Estimates for ideal, clean interfaces

Crystal & Method & Remark & Work of separation [J/m^2] \\
\hline
Ir$_{3}$Si (001) (I4/mcm) on a HfO$_{2}$ (100) (Pca2$_{1}$) substrate & estimated r²SCAN+rVV10 & this method failed a lab check: work of separation & 1.91 \\
Ti$_{2}$O (0001) (P$\bar{3}$m1) on a CoGa (111) (Pm$\bar{3}$m) substrate & estimated r²SCAN+rVV10 & - & 5.32 \\
WSi$_{2}$ (110) (I4/mmm) on a LaZn (110) (Pm$\bar{3}$m) substrate & estimated r²SCAN+rVV10 & - & 2.91 \\
AgScO$_{2}$ (01$\bar{1}$2) (R$\bar{3}$m) on a HfSe$_{2}$ (0001) (P$\bar{3}$m1) substrate & estimated r²SCAN+rVV10 & - & 0.46 \\
ZrO$_{2}$ (001) (tetragonal zirconia type)–Mg (0001) interface & estimated r²SCAN+rVV10 & this method failed a lab check: a work of adhesion's change between two substrates & 0.98 \\
Cu$_{2}$GeTe$_{3}$ (010) (Imm2) on a ZnCl$_{2}$ (010) (Pna2$_{1}$) substrate & estimated r²SCAN+rVV10 & this method failed a lab check: work of separation & 0.31 \\
ZrTe$_{2}$ (0001) (P$\bar{3}$m1) on a LaPd$_{3}$ (100) (Pm$\bar{3}$m) substrate & estimated r²SCAN+rVV10 & - & 1.32 \\
Sr (0001) (P6$_{3}$/mmc) on a CuAl$_{2}$ (101) (I4/mcm) substrate & estimated r²SCAN+rVV10 & - & 1.75 \\
F-43m GaAs(100) on Pnma CaZrO3(010) & estimated r²SCAN+rVV10 & - & 1.33 \\
Fm-3m HfN(100) on Fm-3m CaF2(111) & estimated r²SCAN+rVV10 & this method failed a lab check: work of separation & 1.11 \\
ScTe (10$\bar{1}$3) (P6$_{3}$/mmc) on a NaHoS$_{2}$ (0001) (R$\bar{3}$m) substrate & estimated r²SCAN+rVV10 & this method failed a lab check: work of separation & 0.94 \\
LaZn (110) (Pm$\bar{3}$m) on a CaWO$_{4}$ (001) (I4$_{1}$/a) substrate & estimated r²SCAN+rVV10 & this method failed a lab check: work of separation & 1.11 \\
LaCuO$_{3}$ (11$\bar{2}$0) (R$\bar{3}$c) on a MgPd (110) (Pm$\bar{3}$m) substrate & estimated r²SCAN+rVV10 & - & 2.81 \\
CaZnF$_{4}$ (101) (I4$_{1}$/a) on a La$_{2}$O$_{2}$S (01$\bar{1}$1) (P$\bar{3}$m1) substrate & estimated r²SCAN+rVV10 & - & 0.95 \\
P42/mnm IrO2(110) on Pm-3m AuZn(100) & estimated r²SCAN+rVV10 & - & 3.27 \\
WSi$_{2}$ (001) (I4/mmm) on a Ti (10$\bar{1}$1) (P6$_{3}$/mmc) substrate & estimated r²SCAN+rVV10 & - & 4.52 \\